crystal & symmetry & method & resistivity × MFP, worst axis [×10⁻¹⁶ Ω m²] \\
\hline
FeAl18TaMg2 & P-4m2, No. 115 & ML-r²SCAN & 37 \\
Pd3Ga2Al2 & Immm & ML-r²SCAN & 17 \\
SnMn & C2/m, No. 12 & ML-r²SCAN & 41 \\
GaMg3Si2 & C2, No. 5 & ML-r²SCAN & 32 \\
Al2Mn17C4 & P21/m, No. 11 & ML-r²SCAN & 66 \\
Al4IrSr & Cmcm, No. 63 & ML-r²SCAN & 35 \\
KNa2 & P63/mmc & ML-r²SCAN & 23 \\
Y8Fe2Ge12Rh3 & P-3m1, No. 164 & ML-r²SCAN & 70 \\
Te2Ni6Rh & C2/m, No. 12 & ML-r²SCAN & 24 \\
Rh2CoMo & Cmcm, No. 63 & ML-r²SCAN & 20 \\
ordered Sr0.5Ca1.5Ga6NiIr & R-3m, No. 166 & ML-r²SCAN & 30 \\
Ni2Tc3LuNaP4 & R3m, No. 160 & ML-r²SCAN & 90 \\
Sn2Pt2Ba & Fddd, No. 70 & ML-r²SCAN & 33 \\
Au4AgHf & C2/m, No. 12 & ML-r²SCAN & 16 \\
YPt3Sr2As4 & P-4m2, No. 115 & ML-r²SCAN & 106 \\
Ca2PdCu3Sn4 & P-4m2 & ML-r²SCAN & 22 \\
InCuPd2 & Pmmn, No. 59 & ML-r²SCAN & 12 \\
ordered Al0.5Ga0.5GeSb & R-3m, No. 166 & ML-r²SCAN & 415 \\
HfAl3 & Cmcm, No. 63 & ML-r²SCAN & 23 \\
InAuBa & P63/mmc, No. 194 & ML-r²SCAN & 27 \\
Ag2Sn2Te & P4/mbm & ML-r²SCAN & 24 \\
Zr7S12 & P-1, No. 2 & ML-r²SCAN & 112 \\
Au2PtSr8N & Pmm2, No. 25 & ML-r²SCAN & 58 \\
IrGa3 & P42/mnm & ML-r²SCAN & 77 \\
Hf4AlGeAuS2N2 & P-6m2 & ML-r²SCAN & 80 \\
SrFe3Sn2 & P63/mmc & ML-r²SCAN & 50 \\
FeMnU2Sc4C8 & Imm2, No. 44 & ML-r²SCAN & 89 \\
SnGa3Sc4 & R-3m, No. 166 & ML-r²SCAN & 20 \\
SnAu2Sr2 & C2/c, No. 15 & ML-r²SCAN & 65 \\
Al3Ta2Mg15P20 & I4/mmm, No. 139 & ML-r²SCAN & 284 \\
In7Au4Sr3 & C2/m, No. 12 & ML-r²SCAN & 31 \\
Ag5Co4Ti & C2/m, No. 12 & ML-r²SCAN & 27 \\